Calculated results with some random noise added

approximate HSE06 run on rhombohedral lanthanum aluminate, interstitial cobalt diffusion, q=0, unpaired electrons: 1 finished: energy barrier for three-dimensional migration = 1.7 eV
approximate r2SCAN run on zinc blende boron nitride, nitrogen-vacancy-assisted migration of nitrogen-site phosphorus, q=+1 finished: energy barrier for three-dimensional migration = 7.19 eV
approximate HSE06 run on Si2N2O (Cmc21), Au migration by the interstitial mechanism, orthorhombic, charge +1 finished: [0 0 1] migration barrier = 0.68 eV
approximate r2SCAN run on tetragonal tin monoxide, interstitial aluminum diffusion, q=+1 (remark: r2SCAN's barrier changed by +0.39 eV from the smaller supercell to the larger, so it may not be converged in the cell's size) finished: ΔEm for migration in the (0 0 1) plane = 1.67 eV
approximate r2SCAN run on Ag (silver), interstitial nitrogen diffusion finished: energy barrier for three-dimensional migration = 0.46 eV
approximate r2SCAN run on CdTe (cadmium telluride), interstitial tantalum diffusion, q=+2, unpaired electrons: 3 (remark: The search reached its limit of time before it had tried every likely hop, so a lower path is likelier than usual; If the spin changes on the way, to 1 unpaired electrons, the barrier in r2SCAN could be as low as 0.87 eV) finished: energy barrier for three-dimensional migration = 0.52 eV
approximate HSE06 run on rutile germanium dioxide, interstitial hydrogen diffusion, q=+1 finished: [0 0 1] migration barrier = 0.2 eV
approximate r2SCAN run on wurtzite beryllium oxide, interstitial argon diffusion, q=0 finished: energy barrier for three-dimensional migration = 1.02 eV